Crystal & Symmetry & Method & Conduction-band effective mass [m_0] \\
\hline
Li3ReO5 & Ima2 & ML-DFT-r2SCAN & 5.8 \\
HfV2O5 & Cmcm & ML-r2SCAN+U & 9.6 \\
Ac2ZrP2N6 & R-3m & ML-DFT-r2SCAN & 0.73 \\
Na4NpSe5 & I4/m & ML-DFT-r2SCAN & 4.6 \\
MgGe7N10 & Im-3m & ML-r2SCAN+rVV10, without spin-orbit coupling, over all directions & 0.255 \\
H13C12N2O & P212121 & ML-r2SCAN+rVV10 & 7.1 \\
Li5Mn4V3Bi3Cl30 & P-31c & ML-r2SCAN+U & 4.7 \\
Ge(HF)2(PF6)2 & Amm2 & ML-r2SCAN+rVV10 & 1.12 \\
ordered Sc0.75In0.25N & Pm-3m & ML-DFT-r2SCAN & 0.28 \\
C11H18BClO5 & P2_1 & ML-r2SCAN+rVV10 & 8.4 \\
elpasolite Cs2KCrF6 & - & ML-DFT-r2SCAN & 7.3 \\
InF4 & C2/m & ML-DFT-r2SCAN & 4.5 \\
Ca7GeN6 & Ibam & ML-r2SCAN, without spin-orbit coupling, over all directions & 0.36 \\
RaHfS3 & R-3c & ML-DFT-r2SCAN & 0.32 \\
Ag2BeSiS4 & I-4 & ML-r2SCAN, without spin-orbit coupling, over all directions & 0.276 \\
NaLiZnPbS5 & P3m1 & ML-DFT-r2SCAN & 0.41 \\
ZrZnBi2B2PdO11 & P-1 & ML-r2SCAN+rVV10 & 1.78 \\
CdGa4Hg3Se3SI4 & P3m1 & ML-r2SCAN+rVV10 & 0.195 \\
Mg2CeH8 & Immm & ML-DFT-r2SCAN & 17.3 \\
Ca3YSeNO2 & P-3m1 & ML-DFT-r2SCAN & 0.56 \\
AcTeF & P6_3/mmc & ML-DFT-r2SCAN & 0.33 \\
ZrOF2 (zirconium oxydifluoride) & Pca2_1 & ML-r2SCAN+rVV10 & 4.0 \\
C13H17V3OS & P-1 & ML-r2SCAN+rVV10 & 15.5 \\
AcTlTe3 & Pnma & ML-DFT-r2SCAN & 0.46 \\